compound	space group	case	method	surface energy per unit area [J/m^2]
OsS2	Pnnm	(110) surface	ML-DFT (r2SCAN)	1.6
Au$_{2}$In$_{2}$Se	R$\bar{3}$m	(10$\bar{1}$1) surface plane	ML-DFT (r2SCAN)	0.5
AlB15Sb8P8	C2	(011) surface	ML-DFT (r2SCAN)	1.3
RhB	Pnma	(101) surface plane	ML-DFT (r2SCAN)	2.0
ScAl$_{2}$Se$_{4}$	P$\bar{3}$m1	(0001) surface plane	ML-r²SCAN+rVV10	0.1
CaAuInGa	Cmc21	(130) surface	ML-DFT (r2SCAN)	0.8
Cs$_{2}$SrCaI$_{6}$	P2$_{1}$/c	(112) surface plane	ML-DFT (r2SCAN)	0.2
CaCr$_{2}$Se$_{4}$	Pnma	(100) surface plane	ML-DFT (r2SCAN)	0.7
(102)-oriented tetragonal Cu2MgSiTe4 surface	I-42m, No. 121	-	ML-r²SCAN+rVV10	0.5
Cu$_{3}$ZrSe$_{4}$	P$\bar{4}$3m	(211) surface plane	ML-DFT (r2SCAN)	0.5
CaY$_{3}$SnGa$_{3}$Si$_{4}$	P$\bar{6}$m2	(10$\bar{1}$0) surface plane	ML-DFT (r2SCAN)	0.9
Na$_{2}$GaAlTe$_{4}$	I$\bar{4}$2m	(211) surface plane	ML-r²SCAN+rVV10	0.4